Output of a DFT surrogate for known or invented materials.

- ZnP2O6 (C2/c), (010) surface, from the bulk band edges: ML-HSE06 ionization potential 11.00 eV
- BiCoO(AsO4) (I-4), (121) surface, from the bulk band edges: ML-HSE06 ionization potential 7.43 eV
- NaLiSrMgF6 (P21), (001) surface, from the bulk band edges: ML-r2SCAN ionization potential 7.88 eV
- (311̄)-oriented ZnGa₂F₆ surface (C2/c), from the bulk band edges: ML-r2SCAN ionization potential 8.04 eV
- (112)-oriented GeHfS₄ surface (I4̄), from the bulk band edges: ML-HSE06 ionization potential 7.11 eV
- (111)-oriented CoCl₂·2H₂O surface (C2/m), from the bulk band edges: ML-HSE06 ionization potential 7.54 eV
- (501)-oriented BaIn₂As₂ surface (P2/m), from the bulk band edges: ML-HSE06 ionization potential 3.51 eV
- (001)-oriented ordered In₂Se₀.₅S₂.₅ surface (Pmmn), from the bulk band edges: ML-HSE06 ionization potential 6.91 eV
- ZnFe5O9 (P21/c), (10-1) surface, from the bulk band edges: ML-HSE06 ionization potential 6.73 eV
- (010)-oriented Cs₃Fe₃Sb₄Mo₉O₄₃ surface (Pmm2), from the bulk band edges: ML-r2SCAN ionization potential 7.81 eV
- LiNbS2 (P63/mmc), (10-10) surface, from the bulk band edges: ML-HSE06 ionization potential 4.10 eV
- (101)-oriented Ba₃NbP₃O surface (Pnma), from the bulk band edges: ML-HSE06 ionization potential 3.60 eV
- (101̄)-oriented MgGa₂GeO₆ surface (P2/c), from the bulk band edges: ML-r2SCAN ionization potential 7.75 eV
- (1̄11)-oriented PdSe₂Br₄ surface (P1̄), from the bulk band edges: ML-HSE06 ionization potential 6.72 eV
- (110)-oriented BaZr₂O₂N₂ surface (Pbcn), from the bulk band edges: ML-HSE06 ionization potential 4.40 eV
- Rb2TlVTe4 (I-42m), (101) surface, from the bulk band edges: ML-r2SCAN+rVV10 ionization potential 4.28 eV